Estimated by a model fitted to DFT

With ML-r²SCAN+rVV10, we obtain for the ZrN (100)/Sr (0001) interface a work of separation (WoS) of 1.01 J m-2.
With ML-r²SCAN+rVV10, we obtain for the Pt₅Se₄ (001)/Hf₅Te₄ (100) interface a work of separation (WoS) of 0.9 J m-2.
With ML-r²SCAN+rVV10, we obtain for P4/mmm MnPt(001) on Im-3m Fe(110) a work of separation (WoS) of 4.44 J m-2.
Calculations on P-31m Ta2N(0001) on P63mc GaN(0001)B with ML-r²SCAN+rVV10 (remark: this method failed a lab check: work of separation) yield a work of separation (WoS) of 4.41 J m-2.
With ML-r²SCAN+rVV10, we obtain for the YRh₂ (110)/ZrSi₂ (021) interface a work of separation (WoS) of 3.82 J m-2.
Calculations on Pm-3n Mo3Ge(100) on Fm-3m HoS(100) with ML-r²SCAN+rVV10 yield a work of separation (WoS) of 2.03 J m-2.
Calculations on the Si (110)/cubic GaN (110) interface with ML-r²SCAN+rVV10 yield a work of separation (WoS) of 2.68 J m-2.
Calculations on the V₅Si₃ (101)/VIr₃ (111) interface with ML-r²SCAN+rVV10 yield a work of separation (WoS) of 5.13 J m-2.